Estimated by a model fitted to DFT

[ML-estimated HSE06] monoclinic hafnia (P2₁/c), defect pair of Sr substituting for Hf and Ag substituting for Hf: Eb (isolated defects minus complex) for Ag_Hf⁻¹ + Sr_Hf⁰ -> (Ag_Hf-Sr_Hf)⁻¹ = 1.32 eV
[surrogate HSE06] 2H-tungsten diselenide, defect pair of F in an interstitial position and In substituting for W: Eb (isolated defects minus complex) for In_W⁰ + Fᵢ⁻¹ + h⁺ -> (In_W-Fᵢ)⁰ = 0.31 eV
[ML-estimated HSE06] rutile germania (P4₂/mnm), defect pair of Ta substituting for Ge and As substituting for Ge: Eb (isolated defects minus complex) for Fermi level in the middle of the gap = -0.24 eV
[ML-HSE06] α-quartz SiO2 (P3221), Ca on Si's site next to interstitial O: Eb (isolated defects minus complex) for Ca_Si⁻¹ + Oᵢ⁰ -> (Ca_Si-Oᵢ)⁻¹ = 2.21 eV
[ML-estimated HSE06] InP (indium phosphide), defect pair of Co in an interstitial position and B substituting for In: Eb (isolated defects minus complex) for Fermi level at the valence band maximum = 0.32 eV
[ML-estimated HSE06] 2H-tungsten disulfide (P6₃/mmc), defect pair of Sb substituting for W and Ge substituting for W: Eb (isolated defects minus complex) for Ge_W⁻¹ + Sb_W⁻¹ -> (Ge_W-Sb_W)⁻² = -0.46 eV
[estimated HSE06] AlN (aluminum nitride), defect pair of Cl in an interstitial position and Be substituting for Al: Eb (isolated defects minus complex) for Be_Al⁻¹ + Clᵢ⁺¹ -> (Be_Al-Clᵢ)⁰ = 1.8 eV
[surrogate HSE06] GaSb (gallium antimonide), defect pair of a vacant Ga site and P substituting for Ga: Eb (isolated defects minus complex) for neutral defects = 1.66 eV
[ML-predicted HSE06] ZnTe (zinc telluride), defect pair of Sn substituting for Zn and Al substituting for Zn: Eb (isolated defects minus complex) for Al_Zn⁺¹ + Sn_Zn⁰ -> (Al_Zn-Sn_Zn)⁺¹ = 0.19 eV
[estimated HSE06] bixbyite indium(III) oxide (Ia3̄), defect pair of Zr substituting for In and Se substituting for O: Eb (isolated defects minus complex) for Fermi level at the host's own trapped hole's level = -1.62 eV
[estimated HSE06] HfZrO4 (Pc), Sr on Hf's site next to interstitial Li, an ordered alloy: Eb (isolated defects minus complex) for Sr_Hf⁻² + Liᵢ⁻¹ -> (Sr_Hf-Liᵢ)⁻³ = 0.22 eV
[ML-estimated HSE06] zinc-blende boron arsenide, defect pair of Ti substituting for B and C substituting for B: Eb (isolated defects minus complex) for C_B⁺¹ + Ti_B⁰ -> (C_B-Ti_B)⁺¹ = 0.28 eV
[estimated HSE06] zinc-blende boron nitride, defect pair of F in an interstitial position and Cu in an interstitial position: Eb (isolated defects minus complex) for Cuᵢ⁺¹ + Fᵢ⁰ -> (Cuᵢ-Fᵢ)⁺¹ = 2.03 eV
[surrogate HSE06] antiferrodistortive STO, defect pair of Zr substituting for Ti and Al substituting for Sr: Eb (isolated defects minus complex) for neutral defects = -0.09 eV
[ML-HSE06] Si (silicon), defect pair of Mn in an interstitial position and a substitutional C dopant: Eb (isolated defects minus complex) for Fermi level in the middle of the gap = 0.07 eV
[ML-HSE06] cassiterite (tin dioxide), defect pair of Te substituting for O and Al substituting for Sn: Eb (isolated defects minus complex) for Al_Sn⁻¹ + Te_O⁰ -> (Al_Sn-Te_O)⁻¹ = 0.62 eV
[ML-predicted HSE06] monoclinic zirconium dioxide (P2₁/c), defect pair of W substituting for Zr and Al substituting for Zr: Eb (isolated defects minus complex) for Al_Zr⁻¹ + W_Zr⁺² -> (Al_Zr-W_Zr)⁺¹ = 0.74 eV
[surrogate HSE06] β-silicon nitride (P6₃/m), defect pair of C in an interstitial position and C substituting for Si: Eb (isolated defects minus complex) for C_Si⁰ + Cᵢ⁰ -> (C_Si-Cᵢ)⁰ = 2.98 eV
[surrogate HSE06] GaP (gallium phosphide), defect pair of Cr in an interstitial position and Si substituting for Ga: Eb (isolated defects minus complex) for Si_Ga⁺¹ + Crᵢ⁰ -> (Si_Ga-Crᵢ)⁺¹ = 0.26 eV
[estimated HSE06] monoclinic gallium(III) oxide, defect pair of Zn substituting for Ga and Sb substituting for Ga: Eb (isolated defects minus complex) for Fermi level at the conduction band minimum = 0.11 eV
[ML-estimated HSE06] theta-aluminum oxide, defect pair of Ni in an interstitial position and F substituting for O: Eb (isolated defects minus complex) for neutral defects = 0.81 eV
[ML-estimated HSE06] diamond (carbon), defect pair of a substitutional S dopant and a substitutional La dopant: Eb (isolated defects minus complex) for Fermi level in the middle of the gap = 3.73 eV
[ML-estimated HSE06] AlAs (aluminum arsenide), defect pair of a vacant As site and O substituting for As: Eb (isolated defects minus complex) for Fermi level at the conduction band minimum = 0.6 eV
[estimated HSE06] wurtzite GaN (P63mc), interstitial H next to interstitial O: Eb (isolated defects minus complex) for Hᵢ⁺¹ + Oᵢ⁻² -> (Hᵢ-Oᵢ)⁻¹ = 2.1 eV